For the model, Na3Co2BiO6 gets an ML-estimated atomic volume of 11.32 Å³.
The ML-estimated volume per atom exhibited by GdIn3Pd2 is 21 Å^3.